Calculated results with some random noise added

monoclinic HfO2 [P21/c], Ti on Hf's site next to interstitial H / approximate HSE06 / binding energy E$_{b}$ for (Ti$_\text{Hf}$-H$_\text{i}$)$^{2-}$ formed from Ti$_\text{Hf}^{-}$ + H$_\text{i}^{-}$ (energy released on pairing) -0.14 eV
Si, C at a substitutional site next to an interstitial H atom / approximate HSE06 / binding energy E$_{b}$ for (C$_\text{Si}$-H$_\text{i}$)$^{-}$ formed from C$_\text{Si}^{0}$ + H$_\text{i}^{-}$ (energy released on pairing) 0.89 eV
alpha-Al$_{2}$O$_{3}$, interstitial H atom next to an interstitial H atom / approximate HSE06 (remark: a lower state of H_i–H_i(+3) may be missing) / binding energy E$_{b}$ for (H$_\text{i}$-H$_\text{i}$)$^{3+}$ formed from H$_\text{i}^{+}$ + H$_\text{i}^{+}$ + h⁺ (energy released on pairing) 0.49 eV
GaAs, Zn–vacancy pair moving on the Ga sublattice, net charge -4 / approximate HSE06 (remark: The guest and the vacancy have formal charges of one sign, so they may repel, and be kept together only by the definition) / migration barrier in all three dimensions 2 eV
4H-SiC, Mg dopant on a Si site next to a P dopant on a C site / approximate HSE06 / binding energy E$_{b}$ for (Mg$_\text{Si}$-P$_\text{C}$)$^{0}$ formed from Mg$_\text{Si}^{-}$ + P$_\text{C}^{+}$ (energy released on pairing) 1.33 eV
alpha-quartz SiO$_{2}$ [#154], Zr dopant on a Si site next to an interstitial F atom / approximate HSE06 (remark: Zr_Si–F_i(+1) can rearrange into a lower defect; Zr_Si–F_i can rearrange into a lower defect; the host may rearrange around Zr_Si–F_i(+1); F_i(+1) can rearrange into a lower defect; F_i can rearrange into a lower defect) / binding energy E$_{b}$ for (Zr$_\text{Si}$-F$_\text{i}$)$^{+}$ formed from Zr$_\text{Si}^{0}$ + F$_\text{i}^{+}$ (energy released on pairing) 0.57 eV
HfZrO4 [Pc], La on Zr's site next to Y on Zr's site, an ordered alloy / approximate HSE06 (remark: the host may rearrange around La_Zr–Y_Zr(+1)) / (+/0) charge transition level above the VBM 1.28 eV
baddeleyite (ZrO$_{2}$), Hf dopant on a Zr site next to a Ta dopant on a Zr site / approximate HSE06 / binding energy E$_{b}$ for neutral pair from neutral constituents (energy released on pairing) 0.1 eV